Surrogate-model predictions

Crystal, Space group, Case, Theory, Association energy for (In_Hf–In_Hf)^{2-} formed from In_Hf^{-} + In_Hf^{-} (positive if bound) [eV]
hafnium(IV) oxide (HfO2), Pca21, defect pair of an In dopant on a Hf site and an In dopant on a Hf site, ML-estimated HSE, -0.12